{"compound": "amorphous NbH (atomic ratio Nb:H = 35:65, ρ = 3.013 g/cm³)", "method": "ML-r2SCAN+rVV10", "remark": "a learned potential made the glass", "bond length averaged over all bonds [Å]": 1.958}
{"compound": "amorphous FeSiB (atomic ratio Fe:Si:B = 71:17:12)", "method": "ML-r²SCAN", "remark": "a learned potential made the glass", "bond length averaged over all bonds [Å]": 2.503}